| Formula | Symmetry | Method | Remark | Result |
|---|---|---|---|---|
| LaGeAsO₆ | P312 | ML-r2SCAN | - | bulk modulus B 166 GPa |
| Fe₉Mo₂Er(011̄2) surface | R3̄m | ML-r2SCAN | - | surface energy 2.38 J/m^2 |
| a-SiTaLaOxNy (Si:Ta:La = 65:24:11, O:N = 71:29) | - | ML-r2SCAN | a learned potential made the glass | predicted Eg (with band tails) 2.66 eV |
| Rh₈CsSi₆Sb₂ | P4/mmm | ML-r2SCAN | - | predicted energy band gap 0.00 eV |